A fitted model's guesses for materials that may not exist (not calculations)

monoclinic BaPd2S4 in No. 11, bromine at the sulfur position by ML-HSE06 hybrid DFT (remark: further charges may be stable) => (+/0) charge transition level above the VBM 0.73 eV
a-AlCN (atomic ratio Al:C:N = 75:18:7, ρ = 2.428 g/cm³) by ML-r2SCAN+rVV10 (remark: a learned potential made the glass) => ΔE_form 0.00 eV atom⁻¹
amorphous SiO2/HfO2 gate stack with 50% Eu–50% Y oxide dipole layer by ML-r2SCAN meta-GGA (remark: a learned potential made the glass; this method failed a lab check; the HfO2 is largely crystalline) => Vth change -0.417 V
orthorhombic Sc3Te4 in No. 55 by ML-r2SCAN+rVV10 => formation energy -1.42 eV atom⁻¹